ML-r2SCAN+rVV10 predicts that GaSb3S6 (Cmc21) has an electron band mass of 0.72 m_0.